A fitted model's guesses (not calculations).

Formula  Symmetry  Method  Least unscreened plasma energy over polarisations [eV]
FeMoAl2  P4/mmm  ML-r2SCAN  3.22